Compound & Symmetry & System & Theory & Remark & Result \\
\hline
amorphous Si79Al14Ba7 oxynitride with 63% N & - & - & ML-r²SCAN+rVV10 & a learned potential made the glass & formation energy -1.77 eV/atom \\
GeMn2ZnO4 & Pmn2_1, #31 & - & ML-DFT-r2SCAN & - & predicted band gap 0.96 eV \\
scandium silicon oxide glass (Sc0.88Si0.12O1.56) & - & - & ML-r²SCAN+rVV10 & a learned potential made the glass & formation energy -3.68 eV/atom \\
Y (0001)–1L GeS interface & - & - & ML-r²SCAN+rVV10 with HSE06 band edges & this method failed a lab check & electron barrier 1.15 eV \\
WPt9Cu2 & P4/mmm, #123 & - & ML-DFT-r2SCAN & - & plasma frequency 3.96 eV \\
Pb (110)–1L WSi2N4 interface & - & - & ML-r²SCAN+rVV10 with HSE06 band edges & this method failed a lab check & electron barrier 0.63 eV \\
CrTc/amorphous Al2O3 & - & - & ML-DFT-r2SCAN & a learned potential made the glass; this method failed a lab check & effective work function 4.15 eV \\
pseudobrookite Ga2TiO5 & - & (011) face & ML-DFT-r2SCAN & - & ionization potential 7.11 eV \\
Fm-3m NiSi2 (111)/R-3c Al2O3 (01-12) interface, lattice match 2 & - & - & ML-r²SCAN+rVV10 with HSE06 band edges & this method failed a lab check & electron barrier 3.37 eV \\
Zr14Al8Zn9 & I4mm, #107 & neutral vacancy on the zirconium sublattice, at the Zr-rich extreme & ML-DFT-r2SCAN & - & defect formation energy 1.10 eV \\
Ca2Ti6FeGeN4 & Pm, #6 & - & ML-DFT-HSE06 & - & predicted band gap 0.00 eV \\
ZnBe2Se3 & Imm2, #44 & - & ML-HSE06 with spin-orbit coupling where it matters, averaged at 300 K, over all directions & - & mean hole mass in HSE06 0.50 mₑ \\
Ru(0001) on Ti-ended CaTiO3(010) (orthorhombic perovskite structure) & - & - & ML-r²SCAN+rVV10 with HSE06 band edges & - & electron barrier 0.59 eV \\
Ag with Tl in solid solution (850 K) & - & - & ML-DFT-r2SCAN & - & free energy of segregation to grain boundaries -0.23 eV \\
amorphous Si71Ba19Ni10 oxide & - & - & ML-DFT-r2SCAN & a learned potential made the glass & static dielectric constant 6.75 \\
Cu2ReCl6 & P-1, #2 & - & ML-DFT-r2SCAN & - & electronic permittivity by r2SCAN 4.89 \\
Al2LaO6 & P-31m, #162 & - & ML-DFT-r2SCAN & - & predicted band gap 0.00 eV \\
Cr3Si on BeTe(110) & - & - & ML-DFT-r2SCAN & - & interface energy 2.31 J/m² \\
Ba2BeB2S6 & C2/m, #12 & - & ML-DFT-r2SCAN & - & bulk modulus 37.6 GPa \\
Sr6Ti5Zn19Ni15Au & P6_3/mmc, #194 & - & ML-DFT-r2SCAN & - & energy of formation -0.28 eV per atom \\
Au3SnP7 & P2_1/m, #11 & carbon incorporated on the phosphorus sublattice, Δμ at the growth limit of lowest defect ΔHf & ML-r²SCAN with HSE06 band edges & further charges may be stable & formation energy with Fermi level in mid gap 1.68 eV \\
P-6m2 WN (10-10)/Amm2 BaTiO3 (100) junction & - & - & ML-r²SCAN+rVV10 & this method failed a lab check & work of separation 1.61 J/m² \\
CdSnO3 & R-3, #148 & - & ML-rev-vdW-DF2 & - & energy of formation -1.54 eV per atom \\
BaFe2ZnO5 & I4/mcm, #140 & (213) face & ML-DFT-r2SCAN & - & surface energy 1.04 J/m² \\